Estimated by a model fitted to DFT

{"compound": "α-Al2O3", "space_group": "R-3c", "system": "Ca replacing an Al atom beside Ba on the Al site", "method": "ML-predicted HSE06", "stabilization energy of the pair in Ba_Al(+1) + Ca_Al(-1) → Ba_Al–Ca_Al(0) [eV]": 1.12}
{"compound": "bixbyite In2O3", "system": "Ti-on-In substitution and the Li_In substitutional defect on neighbouring sites", "method": "surrogate HSE06", "neutral-state association energy [eV]": 2.3}
{"compound": "Hf0.5Zr0.5O2 in hafnia's polar orthorhombic form, with Hf and Zr in alternate (001) planes", "system": "N_i defect adjacent to W on the Hf sublattice", "method": "ML-estimated HSE06", "remark": "shallow levels aren't counted", "0/-1 level relative to the VBM [eV]": 3.92}
{"compound": "wurtzite GaN", "system": "V_Ga defect and Mg on the Ga sublattice on neighbouring sites", "method": "ML-predicted HSE06", "remark": "shallow levels aren't counted", "E(-2/-3) − E_VBM [eV]": 2.14}